{"compound": "tetragonal Na2SrZrF8", "space_group": "I-4", "method": "ML-r2SCAN meta-GGA", "remark": "without LO-TO splitting", "highest optical phonon frequency at Γ [cm-1]": 501}
{"compound": "La3SbO3", "space_group": "C2/m", "method": "ML-r2SCAN meta-GGA", "remark": "without LO-TO splitting", "highest optical phonon frequency at Γ [cm-1]": 466}
{"compound": "monoclinic ordered Cs0.75Rb0.25BiW2S6O2", "space_group": "C2/c", "method": "ML-r2SCAN+U", "remark": "without LO-TO splitting", "highest optical phonon frequency at Γ [cm-1]": 919}
{"compound": "rhombohedral La8Ti4TeO23", "space_group": "R3m", "method": "ML-r2SCAN meta-GGA", "remark": "without LO-TO splitting", "highest optical phonon frequency at Γ [cm-1]": 793}
{"compound": "Y6WO12", "space_group": "R-3", "method": "ML-r2SCAN meta-GGA", "remark": "without LO-TO splitting", "highest optical phonon frequency at Γ [cm-1]": 799}
{"compound": "tetragonal Sr3GdSc2Cu5S2O8", "space_group": "I4/mmm", "method": "ML-r2SCAN meta-GGA", "remark": "without LO-TO splitting", "highest optical phonon frequency at Γ [cm-1]": 707}
{"compound": "monoclinic AcGaO3", "space_group": "C2/m", "method": "ML-r2SCAN meta-GGA", "remark": "without LO-TO splitting", "highest optical phonon frequency at Γ [cm-1]": 728}
{"compound": "orthorhombic CaCuPtO4", "space_group": "Imma", "method": "ML-r2SCAN+U+rVV10", "remark": "without LO-TO splitting", "highest optical phonon frequency at Γ [cm-1]": 629}
{"compound": "cubic PaPb3", "space_group": "Pm-3m", "method": "ML-r2SCAN meta-GGA", "remark": "without LO-TO splitting", "highest optical phonon frequency at Γ [cm-1]": 113}
{"compound": "monoclinic ReRuGaCu2Si", "space_group": "C2", "method": "ML-HSEsol", "remark": "without LO-TO splitting", "highest optical phonon frequency at Γ [cm-1]": 397}
{"compound": "orthorhombic NaSeF5", "space_group": "Pnma", "method": "ML-r2SCAN meta-GGA", "remark": "without LO-TO splitting", "highest optical phonon frequency at Γ [cm-1]": 655}
{"compound": "CaMnSe2", "space_group": "P3m1", "method": "ML-r2SCAN meta-GGA", "remark": "without LO-TO splitting", "highest optical phonon frequency at Γ [cm-1]": 243}
{"compound": "orthorhombic KCuO", "space_group": "Fmmm", "method": "ML-r2SCAN meta-GGA", "remark": "without LO-TO splitting", "highest optical phonon frequency at Γ [cm-1]": 604}
{"compound": "rhombohedral Ba2CaWO6 (barium calcium tungsten oxide)", "space_group": "R-3", "method": "ML-r2SCAN meta-GGA", "remark": "without LO-TO splitting", "highest optical phonon frequency at Γ [cm-1]": 829}
{"compound": "Ca8AcLa3Nb4O24", "space_group": "Pna21", "method": "ML-r2SCANh", "remark": "without LO-TO splitting", "highest optical phonon frequency at Γ [cm-1]": 798}
{"compound": "monoclinic MgRhAs", "space_group": "P2/m", "method": "ML-r2SCAN meta-GGA", "remark": "without LO-TO splitting", "highest optical phonon frequency at Γ [cm-1]": 285}